README: all listed values are machine-learned estimates of what the stated method would give and should not be cited as calculations or measurements. Some random noise has been added.

Within the estimated HSE06 approximation, the neutral-pair binding energy for one Cl atom in place of a host O atom as a nearest neighbour of substitutional Ba on the Al site in α-Al2O3 takes the value 6.65 eV.
Checked the estimated HSE06 neutral-interstitial binding energy for the defect in Si (Fd-3m) made by adding Cl at an interstitial site to a vacant site bordered by two In in substitutional positions and got 3.74 eV.
Estimated r2SCAN predicts the dopant segregation energy (best interface site relative to the semiconductor interior, negative if the interface is preferred) for W (bcc) on Ge(001) with one vanadium atom in an interstitial position at the interface (remark: an idealized interface) to be -3.2 eV.
Turning to a complex of the Nb_i defect and H occupying one Se site at nearest-neighbour separation in WSe2 (P63/mmc), the estimated HSE06 association energy (energy released on pairing, with all species neutral) amounts to 2.6 eV.
Entry for the Mn-on-Si substitution adjacent to the Ga_Si substitutional defect in SiGe, ordered as zinc blende (the real alloy is random): estimated HSE06 binding energy (drop in energy from two distant neutral defects to one neutral pair) = about 0.5 eV.
With exchange and correlation described by estimated HSE06, the binding energy (energy released when two neutral defects form a neutral pair) for an added Au atom on top of the layer adjacent to a single Fe adatom in monolayer WS2 is 2.6 eV.
The table lists the estimated r2SCAN+rVV10 relaxed work of separation (cost per unit area of detaching the film, with the impurity on the more favourable face) for a layer of RuAl(110) on a substrate of WC-ended W2C(110) (ζ-Fe2N structure) with N at a coverage of 0.17 ML sandwiched between them (remark: this method has passed no lab check, and failed one on pairs that react) as 3.9 J/m².
For the nearest-neighbour pair of Mn substituting for Zn and Na on the Zn sublattice in ZnS (F-43m), the estimated HSE06 association energy (energy released on pairing, with all species neutral) is 3.4 eV.
The estimated HSE06 value of the binding energy for an extra Zn atom between lattice sites as a nearest neighbour of substitutional Y on the Sr site in SrTiO3 (remark: all defects neutral) is 0.73 eV.
Estimated HSE06 sequential binding energy (energy with which the preformed neutral cluster holds one further neutral interstitial) for a single F interstitial bound to a monovacancy with four Be substituted in its first shell in silicon: about 3.61 eV.
With estimated r2SCAN, the segregation energy (negative when the best interface site is more stable than a site inside the semiconductor) for substitutional Ga on the Si site at the NbB2 (AlB2 type)/Si(110) interface (remark: an idealized interface) is about -1.5 eV.
For reference, the estimated HSE06 association energy (energy released on pairing, with all species neutral) for a single Si atom replacing Se immediately neighbouring the Ti interstitial in ZnSe (F-43m) is about 4.4 eV.
